Estimates for ideal, clean interfaces

formula, functional, remark, work per unit area to separate the interface into two free surfaces [J/m^2]
Pnma ThS2(100) on I4/mmm KrF2(112), ML-r2SCAN+rVV10, -, 1.84
R-3m As(0001) on top of Fm-3m ScN(100), ML-r2SCAN+rVV10, this method failed a lab check: work of separation, 0.66